Machine-learning estimates, not calculations

At the ML-estimated HSE06 level, a single Cl interstitial with the Sc-on-Si substitution as its nearest neighbour in diamond cubic Si (remark: shallow levels aren't counted) shows a ε(+2/+1) referenced to the valence band edge of 0.05 eV. At the surrogate HSE06 level, a nearest-neighbor pair of interstitial N and substitutional Li on the Ga sublattice in wurtzite GaN (space group P63mc) shows a binding energy evaluated at the valence band's top of 3.63 eV. According to surrogate HSE06, the Sn_Al-Y_Al complex in α-Al2O3 (space group R-3c) (remark: shallow levels aren't counted) has a transition level above valence band (-1/-2) of 8.04 eV. According to ML-predicted HSE06, Cr(C) diffusing via V(C), q = -1 in C (space group Fd-3m) (diamond-cubic) has a migration enthalpy of 7.53 eV.